{"formula": "sodium selenide (110) (Fm-3m)/copper gallium sulfide (110) (I-42d) junction", "xc": "ML-r2SCAN+rVV10", "remark": "this method failed a lab check", "separation work [J/m^2]": 0.60}
{"formula": "CoCrF6(11-2) slab", "sg": "P-1, #2", "xc": "ML-r2SCAN+U", "ionization potential (IP) [eV]": 8.40}